# Estimates from a network trained on simulations for possibly hypothetical materials (not calculations)

Calculations on rhombohedral AlB5Mg2 (R-3m) with ML-DFT (r2SCAN) yield a mean interband ε2 from 800 to 2500 nm of 14.9.
With ML-DFT (r2SCAN), we obtain for orthorhombic B2C2Ca (Pnnm) (at 300 K) a median speed (heat carriers) of 6.51 km/s.
Calculations on Tl(0001) on rock salt-type VN(110) with ML-r2SCAN+rVV10 yield a spacing of 2.36 Å.
With ML-DD-r2SCANH with spin-orbit coupling, we obtain for BaSbF5 (Cc) an excess of the least direct gap over the band gap by DD-r2SCANH of 0.057 eV.
Calculations on tetragonal AsGa2Sb (P-4m2) with ML-r2SCAN+rVV10 yield a zero point energy of 30.2 meV/atom.
Calculations on monoclinic Ge2PuS6 (C2/m) with ML-r2SCAN shifted to the HSE06 gap yield an onset of direct absorption at 10 per μm of 2.27 eV.
With ML-HSE06 with spin–orbit coupling, we obtain for GaAs/Al0.25Ga0.75As0.75Sb0.25 on In0.375Al0.625As(001) an estimated second layer's gap of 1.12 eV.
Calculations on monoclinic Al3Ni4Sc3Zn2 (C2/m) with ML-DFT (r2SCAN) yield a states at Fermi level of 0.544 per eV per atom.